{"compound": "HfNbN2", "space_group": "R-3m", "method": "ML-r²SCAN", "reflectance (550 nm) [%]": 80}
{"compound": "BaZnMnF6", "space_group": "P312", "method": "ML-r2SCAN+U shifted to the HSE06 gap", "refractive index at 589 nm": 1.5}
{"compound": "AgCu2AsF8", "space_group": "P-1", "method": "ML-r²SCAN", "log moment slope with log volume": 0.0}
{"compound": "V₂ErCs₃O₈", "space_group": "P3̄m1, no. 164", "method": "ML-r²SCAN", "distance to the next valence band [eV]": 0.00}
{"compound": "SnZn₆Ca₁₂", "space_group": "Im3̄, no. 204", "method": "ML-r²SCAN", "interband ε2 (1.25 eV)": 24}
{"compound": "Ba2Sc2P2As", "space_group": "I4/mmm", "method": "ML-r2SCAN+rVV10", "cohesive energy with spin-orbit coupling [eV/atom]": 4.7}
{"compound": "Ta14RhSn", "space_group": "Cmmm", "method": "ML-r²SCAN", "interband ε2 (1.5 eV)": 29}
{"compound": "Nb4NiC2", "space_group": "Cmcm", "method": "ML-r²SCAN", "mean interband ε2 from 800 to 2500 nm": 44}
{"compound": "Ba5Zn4Ga", "space_group": "P4/mmm", "method": "ML-r²SCAN", "interband ε2 (2 eV)": 13}
{"compound": "HgIn₅Al₂Y₁₂La₃", "space_group": "C2/m, no. 12", "method": "ML-r²SCAN", "daylight through a 10 nm film [%]": 27}
{"compound": "GeMgSe₂", "space_group": "R3̄m, no. 166", "method": "ML-r2SCAN+rVV10", "highest phonon frequency [cm-1]": 286}
{"compound": "MgRaBr₄", "space_group": "R3̄m, no. 166", "method": "ML-r2SCAN+rVV10", "formation energy with spin-orbit coupling [eV/atom]": -2.1}
{"compound": "Zn₁₂H₈Cl₂N₄Ni", "space_group": "P2₁/c, no. 14", "method": "ML-r2SCAN+rVV10", "log moment slope with log volume": 0.2}
{"compound": "CuK₂F₆", "space_group": "I4̄m2, no. 119", "method": "ML-HSE", "magnetisation [T]": 0.04}
{"compound": "SrRbAsS₄", "space_group": "P2₁/m, no. 11", "method": "ML-r2SCAN+SOC", "valence spin splitting [meV]": 0.0}
{"compound": "ThSTe", "space_group": "P4/nmm, no. 129", "method": "ML-r²SCAN", "mean sound speed [km/s]": 2.4}